Predictions of a model fitted to DFT for real and hypothetical materials.

C2/m SrBi2O4(100) on R-3m RbNdS2(10-14) by ML-r2SCAN+rVV10 with HSE06 band edges (remark: 4f levels left out) => valence band step from RbNdS$_{2}$ to SrBi$_{2}$O$_{4}$ -0.64 eV
LuNaO$_{2}$ in R$\bar{3}$m, rhombohedral by ML-HSE06 => ε$_{inf}$ 3.24
ML BiOBr/Pb(100) by ML-r2SCAN+rVV10 with HSE06 band edges (remark: this method failed a lab check) => n-type barrier height -0.40 eV
melt-quenched amorphous zirconium-silicon-arsenic-sulfur (38 at.% Zr, 6 at.% Si, 21 at.% As and 35 at.% S) by ML-r2SCAN with HSE06's shift (remark: a learned potential made the glass; this method failed a lab check) => estimated optical band gap (Tauc) 2.24 eV
MgSc$_{4}$ in I4/mmm, tetragonal, (2 1 1) surface by ML-r2SCAN => electron work function 3.33 eV
a-Ti$_{0.8}$Si$_{0.2}$O$_{1.2}$/4H-SiC interface by ML-r2SCAN with hybrid band edges (remark: a learned potential made the glass; this method failed a lab check) => conduction-band offset ΔE$_{c}$ (Ti$_{0.8}$Si$_{0.2}$O$_{1.2}$ minus 4H-SiC) -0.05 eV
melt-quenched amorphous Si$_{30.5}$Al$_{6.7}$Ba$_{2.4}$O$_{33.8}$N$_{26.5}$ by ML-r2SCAN+rVV10 (remark: a learned potential made the glass) => Young's modulus (Y) 137 GPa
C$_{30}$H$_{18}$O$_{6}$ in P$\bar{1}$, triclinic, $\mathrm{F_{O}}$, in the growth that favours it most by ML-r2SCAN with HSE06 band edges (remark: further charges may be stable) => defect formation enthalpy with the Fermi energy at midgap 1.51 eV
Al$_{2}$CaSi$_{2}$ in P$\bar{3}$m1, trigonal, migration of the aluminum interstitial, path: the easiest by ML-r2SCAN on a learned potential's paths => migration energy ΔE$_{m}$ 0.78 eV
P$_{4}$Se$_{3}$ in Pnnm, orthorhombic by ML-r2SCAN and r2SCAN+rVV10 => ε$_{inf}$ 5.63
Pt4Hf3S14 in R-3 by ML-r2SCAN+rVV10 => valence-band hole effective mass 1.66 m0
melt-quenched amorphous Si$_{31.7}$B$_{7.4}$O$_{33.5}$N$_{27.4}$ by ML-r2SCAN+rVV10 (remark: a learned potential made the glass) => formation energy per atom -1.94 eV per atom
Ag$_{4}$In$_{4}$Ta$_{5}$V$_{5}$ in Pmmm, orthorhombic by ML-r2SCAN => Drude plasma energy ħΩ_p 2.26 eV
LiO$_{6}$SbY$_{2}$ in R3, rhombohedral, (10$\bar{1}$7) surface, from the bulk band edges by ML-r2SCAN => valence band maximum below the vacuum level 6.66 eV
Au$_{3}$O$_{4}$V in P$\bar{3}$m1, trigonal by ML-r2SCAN => modulus of elasticity in shear 13.4 GPa
melt-quenched amorphous Mg$_{20.5}$Ge$_{19.7}$O$_{59.8}$ by ML-r2SCAN (remark: a learned potential made the glass) => formation energy per atom -2.47 eV per atom
ZnC2O4·2H2O in C2/c by ML-r2SCAN+rVV10 => effective mass of electrons 5.0 m0
two-layer PbSb$_{2}$S$_{4}$ by ML-r2SCAN+rVV10 (remark: this method failed a lab check) => ideal work of separation 0.290 J m-2
GeInPSe in P6$_{3}$mc, hexagonal by ML-r2SCAN+rVV10 => estimated bandgap energy 0.63 eV
Ag2Mg4InGa3Al2Te10 in P2 by ML-r2SCAN+rVV10 => modulus of elasticity in shear 14.4 GPa
Hg$_{0.1875}$Zn$_{0.8125}$S$_{0.25}$Se$_{0.75}$–Mg$_{0.875}$Hg$_{0.125}$S heterointerface grown on Si$_{0.5}$Ge$_{0.5}$(001) by ML-HSE06 with spin–orbit coupling (remark: this method failed a lab check) => valence band step from Hg$_{0.125}$Mg$_{0.875}$S to Hg$_{0.1875}$Zn$_{0.8125}$S$_{0.25}$Se$_{0.75}$ 1.25 eV
ML α-In$_{2}$Se$_{3}$ (octahedral In down)/Cu(110) by ML-r2SCAN+rVV10 => work of separation without relaxation 1.42 J m-2
melt-quenched amorphous Si$_{11.7}$Zn$_{8.9}$Ga$_{8.5}$W$_{6.4}$O$_{64.4}$ by ML-r2SCAN+rVV10 (remark: a learned potential made the glass) => Young's modulus (Y) 59 GPa
ML WSSe (S side down)/Zn(10$\bar{1}$0) by ML-r2SCAN+rVV10 with HSE06 band edges (remark: this method failed a lab check) => n-type barrier height 0.50 eV